Crystal & Space group & Case & Functional & 4ph percentage of the scattering rate of heat-carrying modes \\
\hline
NdGaO3 & Pnma & at 300 K & ML-r2SCAN+U & 5.63 \\
Zn₃AlP₃ & Pnma, no. 62 & at 300 K & ML-DFT (r2SCAN) & 15.4 \\
cesium sodium scandium chloride & R3̄m, no. 166 & at 300 K & ML-r2SCAN+rVV10 & 17.9 \\
SrPtTeO6 & P312 & at 300 K & ML-DFT (r2SCAN) & 5.05 \\
Y₂NbInCu₄S₈ & P1, no. 1 & at 300 K & ML-r2SCAN+rVV10 & 22.2 \\
SrMgOS & Cmc2₁, no. 36 & at 300 K & ML-DFT (r2SCAN) & 6.4 \\
CdGa₄P₄Se & R3m, no. 160 & at 300 K & ML-DFT (r2SCAN) & 14.8 \\
gallium(III) fluoride & Cc, no. 9 & at 300 K & ML-DFT (r2SCAN) & 8.2 \\